# Machine-learning estimates for known or invented materials

Task: estimate the ML-hybrid DFT (HSE06) result for tetragonal NaLiSnWN₄ (space group I4̄).
Answer: estimated band gap 3.15 eV